Estimates for ideal, clean interfaces

{"compound": "NiS(112̄0) with an Ir(100) overlayer", "method": "ML-r²SCAN+rVV10", "ideal work of separation [J/m^2]": 3.15}
{"compound": "AlP(100) with an AlAs(100) overlayer", "method": "ML-r²SCAN+rVV10", "ideal work of separation [J/m^2]": 2.86}
{"compound": "Nb₂B₃(010) with a Bi₂Ir₂O₇(100) overlayer", "method": "ML-r²SCAN+rVV10", "ideal work of separation [J/m^2]": 4.11}
{"compound": "Sb(0001) on ScN(001) (rock salt structure)", "method": "ML-r²SCAN+rVV10", "remark": "this method failed its lab check", "ideal work of separation [J/m^2]": 0.53}